All results below come from a machine-learned surrogate that estimates what the named method would give; none is a calculation or measurement. Some random noise has been added.

In estimated HSE, the binding energy (positive if they attract) (between neutral defects) associated with the Bi_N–Fe_Si center in beta-trisilicon tetranitride is 3.47 eV.
The estimated HSE value of the pairing energy (neutral pair from neutral constituents, energy cost of separating the pair) for the Au_Si-O_i complex in alpha-quartz silicon dioxide is about 1.9 eV.
Entry for a pair made of zirconium at an interstitial site and aluminum at an interstitial site in β-Si3N4: estimated HSE binding energy (positive means attraction) for neutral pair from neutral constituents = 1.49 eV.
Estimated HSE predicts the complex binding energy (> 0 is attractive) for neutral pair from neutral constituents for the Sb$_{P}$–Fe$_{i}$ pair in zincblende gallium phosphide to be about 0.2 eV.
Turning to a H–As defect pair (H_O–As_O) in rutile tin dioxide, the estimated HSE association energy (neutral pair from neutral constituents, energy cost of separating the pair) amounts to 0.49 eV.
Estimated HSE | a Zr interstitial defect adjacent to a substitutional Br impurity at the O site in α-quartz GeO$_{2}$ | binding energy of the complex (neutral pair from neutral constituents, > 0 is attractive) | -0.4 eV
System: Crᵢ–F_P in GaP (gallium monophosphide); functional: estimated HSE; binding energy (neutral defects, energy released on pairing): 2.12 eV.
Estimated HSE puts the association energy (neutral pair from neutral constituents, positive means attraction) for the Ag$_\text{i}$-Vac$_\text{Ti}$ associate in rutile titanium dioxide at 6.0 eV.
We report the estimated HSE binding energy (positive if they attract) (between neutral defects) for a sulfur-for-oxygen substitution adjacent to molybdenum at an interstitial site in anatase titanium(IV) oxide (#141) as 0.46 eV.
The estimated HSE prediction for the pair binding energy (positive means attraction) for neutral defects of Te on O's site next to interstitial Ag in ZrSiO4 (I41/amd) is 0.4 eV.
As for a Zr–Cu defect pair (Zr_i–Cu_La) in A-La2O3, the E_bind (positive if bound) for neutral defects with estimated HSE comes out at 7.1 eV.
According to estimated HSE, the binding energy (positive if they attract) (between neutral defects) for a pair made of a F interstitial and Cu on the B site in cubic boron monoarsenide equals about 1.30 eV.
Estimated HSE predicts the pairing energy (neutral pair from neutral constituents, > 0 is attractive) for Zn on In's site next to interstitial Ru in zinc-blende InP (F-43m) to be 1.7 eV.
For the sodium-vacancy pair ($\mathrm{Na_{i}}$–$\mathrm{V_{Hf}}$) in HfO$_{2}$ (Pca2$_{1}$, No. 29), the estimated HSE binding energy of the complex (neutral pair from neutral constituents, > 0 is attractive) is 7.85 eV.
The entry for the Si–Ru complex (Si(Zn)–Ru(i)) in B4 zinc oxide records the estimated HSE E_bind for neutral pair from neutral constituents (isolated defects minus complex) as 0.1 eV.
For reference, the estimated HSE binding energy (neutral pair from neutral constituents, energy cost of separating the pair) for a P-on-Ga substitution paired with a Ru-on-Ga substitution in gallium antimonide is about 0.92 eV.
